{"compound": "MgO6Ta2", "space_group": "Pc, #7", "method": "ML-r2SCAN+U", "incompressibility [GPa]": 156}
{"compound": "η′-Cu6Sn5(100) on a defect chalcopyrite ZnIn2Te4(100) substrate", "method": "ML-r2SCAN+rVV10 with HSE06 band edges", "remark": "this method failed a lab check", "electron Schottky barrier [eV]": 0.80}